formula; space group; method; result
Sr2Ca10Be5PoTe16; No. 4; ML-hybrid DFT (HSE06); electronic contribution to the dielectric constant 6.2
ScNb3(VO4)6; No. 146; ML-hybrid DFT (HSE06); electronic contribution to the dielectric constant 4.1
La2HfTiO7; Ima2; ML-DFT (r2SCAN); electronic contribution to the dielectric constant 4.7
Bi3InSe6; No. 160; ML-r2SCAN and r2SCAN+rVV10; electronic contribution to the dielectric constant 14
LaAsS3; P21/m; ML-r2SCAN and r2SCAN+rVV10; electronic contribution to the dielectric constant 8
Cr2InAg4F11; No. 8; ML-r2SCAN+U and HSE06; electronic contribution to the dielectric constant 2.9
FeNbO4; No. 30; ML-DFT (r2SCAN); electronic contribution to the dielectric constant 6.5
Li2ZnGeS4; Pc; ML-hybrid DFT (HSE06); electronic contribution to the dielectric constant 4.4
PbZr3O4I6; Fm-3m; ML-DFT (r2SCAN); electronic contribution to the dielectric constant 6.0
Si3C4; No. 33; ML-DFT (r2SCAN); electronic contribution to the dielectric constant 8
CoSnF7; No. 148; ML-hybrid DFT (HSE06); electronic contribution to the dielectric constant 2.5
Sr3Ca3As4P2; No. 189; ML-r2SCAN and r2SCAN+rVV10; electronic contribution to the dielectric constant 7.5
PbSiF6; No. 15; ML-DFT (r2SCAN); high-frequency dielectric constant ε_∞ (r2SCAN) 2.5
NaZn3GaSe5; No. 198; ML-DFT (r2SCAN); high-frequency dielectric constant ε_∞ (r2SCAN) 6.0
Hg3AsO4; P63; ML-DFT (r2SCAN); electronic contribution to the dielectric constant 5.1
SnReO4Cl; No. 31; ML-DFT (r2SCAN); high-frequency dielectric constant ε_∞ (r2SCAN) 3.9
SrCrFe4O7; P1; ML-r2SCAN+U and HSE06; electronic contribution to the dielectric constant 4.8
Hf3Ga2Bi2O12; No. 2; ML-r2SCANh; electronic contribution to the dielectric constant 4.7
CuZnAs2O7; No. 5; ML-hybrid DFT (HSE06); electronic contribution to the dielectric constant 3.4
CuZn(OH)3Cl; No. 11; ML-r2SCAN+rVV10 and HSE06; electronic contribution to the dielectric constant 3.0
Pb5ZrTi4O15; P4; ML-hybrid DFT (HSE06); electronic contribution to the dielectric constant 5.6
RbSn3As3; P63mc; ML-DFT (r2SCAN); high-frequency dielectric constant ε_∞ (r2SCAN) 10
BiMoO4Cl; No. 29; ML-r2SCAN and HSE06; electronic contribution to the dielectric constant 4.6
SrGeS2; No. 12; ML-DFT (r2SCAN); high-frequency dielectric constant ε_∞ (r2SCAN) 7.0
K2CaP2O6; No. 5; ML-DFT (r2SCAN); electronic contribution to the dielectric constant 2.5
Nd5ZrVFeS6O6; P21/m; ML-HSE06, on the structure from r2SCAN; electronic contribution to the dielectric constant 6.0
S(NH3)2C2O4; No. 15; ML-r2SCAN+U+rVV10 and HSE06; electronic contribution to the dielectric constant 2.5
Nd2YV2SbO12; No. 15; ML-HSEsol; electronic contribution to the dielectric constant 3.9
Be2Ti3O8; No. 12; ML-r2SCANh; electronic contribution to the dielectric constant 4.8
SrMg2Al2N4; Cm; ML-DFT (r2SCAN); electronic contribution to the dielectric constant 4.8
Sc2Ti5Sb2S6O36; No. 2; ML-r2SCAN and r2SCAN+rVV10; electronic contribution to the dielectric constant 3.7
Zn2Hf7O16; No. 148; ML-PBE0; electronic contribution to the dielectric constant 4.2